These calculated values have been blurred a little, so none is exact

Q: What does approximate HSE06 give for a complex of a Cl atom occupying a S site and P in place of one S atom in 2H-MoS2 (P63/mmc)?
A: The neutral-state association energy is 1.58 eV.

Q: What does approximate HSE06 give for the Mo_In substitutional defect directly beside the Al_In substitutional defect in bixbyite In2O3 (Ia-3)?
A: The stabilization energy of the pair in Al_In(0) + Mo_In(+2) → Al_In–Mo_In(+2) is 0.19 eV.